According to an ML model of the study of a defect (r2SCAN, against HSE06's band edges, with one trapped carrier's self-interaction removed), Mg on Ga's site in Ga2S3 [Cc] (remark: further charges may be stable) has a ΔE_f of the defect at midgap under optimal growth conditions for its formation of 0.44 eV. According to ML-r²SCAN, a neutral vacancy on the Li sublattice in LiSbO2 [P63/mmc] (Li-rich limit) has a formation enthalpy of 4.04 eV. At the ML-r²SCAN level, Ni7ZnAs2 [I4/mmm] shows a room-temperature resistivity of 14.0 uOhm cm. At the ML-r2SCAN+rVV10 level, Ba4PdP [C2/m] shows a formation enthalpy of -0.69 eV atom⁻¹.